Surrogate-model predictions

compound & theory & remark & ideal work of separation [J m-2] \\
\hline
Cmmm Nb5B6(010)/Fm-3m ZrB12(100) & ML-estimated r2SCAN+rVV10 & - & 4.33 \\
I41/a BaWO4(001) on Pnma PbBi2S4(001) & ML-estimated r2SCAN+rVV10 & - & 0.42 \\
P-3m1 Nd2O2Se(01-11)/R-3 CaSnO3(01-12) & ML-estimated r2SCAN+rVV10 & - & 1.28 \\
Al(001) on Al-ended Ti2AlN(0001) (211 MAX structure) & ML-estimated r2SCAN+rVV10 & this method has passed no lab check, and failed one on pairs that react & 2.26 \\